To the reader: each result here is what a machine-learned model estimates the named functional would give, not a calculation or measurement. Some random noise has been added.

For reference, the ML-estimated r²SCAN work of separation for Ag(111) on MoB2(01-12) with 4.6e14 carbon atoms per square centimetre trapped beneath the film (remark: not checked against measurements) is about 1.28 J/m2.
If ML-estimated HSE06 is used for Sc on Si's site next to interstitial F in zinc-blende SiGe (F-43m, an ordered alloy), the resulting binding energy (positive if they attract) (between neutral defects) is 1.40 eV.
Our ML-estimated HSE06 estimate of the binding energy (positive if they attract) (between neutral defects) for the tungsten–sulfur complex (W_Ge–S_O) in α-quartz GeO2 (P3121) is 1.0 eV.
The ML-estimated r²SCAN+rVV10 value of the relaxed work of separation (cost per unit area of detaching the film, with the impurity on the more favourable face) for an overlayer of Au(111) on VSi2(0001) with 9.4 atoms/nm² of sulfur at the buried interface (remark: this method has passed no lab check, and failed one on pairs that react) is about 0.7 J/m2.
Evaluating the minimum segregation energy (interface minus semiconductor interior, at the most favourable site) for substitutional bismuth on the Ge site where V3Si (A15) meets Ge(110) (remark: an idealized interface) with ML-estimated r²SCAN gives about -1.3 eV.
Question: For a F–Ta defect pair (F_{Si}–Ta_{i}) in diamond cubic Si (Fd-3m), what is the pair binding energy for neutral defects (energy released on pairing) in ML-estimated HSE06? Answer: about 3.1 eV.
Next is the Ga_Ge–C_i center in diamond-cubic Ge (Fd-3m), where ML-estimated HSE06 puts the binding energy (positive if they attract) (between neutral defects) at 0.9 eV.
The ML-estimated r²SCAN value of the segregation energy (best interface site versus semiconductor bulk, negative values favour pile-up) for an extra fluorine atom between lattice sites at the interface between Ti3Cu4 and Ge(001) (remark: an idealized interface) is about -1.7 eV.
The predicted binding energy (energy released when two neutral defects form a neutral pair) for the tin-on-W substitution in the first coordination shell of an extra fluorine atom on the monolayer in single-layer WS2, using ML-estimated HSE06, is 1.7 eV.
Note that the ML-estimated HSE06 binding energy of the complex (energy cost of separating the pair) for neutral defects for the Ti–Re complex (Ti_Zr–Re_Zr) in zircon (ZrSiO4) is about 0.9 eV.
With ML-estimated HSE06, the association energy (neutral defects, positive means attraction) for Cu_i-Se_Ge in α-Ge is about 0.49 eV.
The ML-estimated HSE06 association energy (energy released on pairing) for neutral defects for the (Sc$_\text{i}$ + Al$_\text{Ga}$) complex in wurtzite GaN (P6$_{3}$mc) is about 1.12 eV.
ML-estimated HSE06 predicts the pair binding energy (neutral pair from neutral constituents, positive if bound) for Pt on Ge's site next to interstitial vanadium in zinc-blende SiGe (F-43m, an ordered alloy) to be 1.85 eV.
